ZrC(100) [Fm-3m]/PbSe(100) [Fm-3m] | ML-r2SCAN+rVV10 with HSE06 band edges (remark: this method failed a lab check) | n-type SBH: -0.01 eV
FeCo(110) [Pm-3m]/WO3(001) [P4/nmm] | ML-r2SCAN+rVV10 with HSE06 band edges (remark: this method failed a lab check) | n-type SBH: -0.78 eV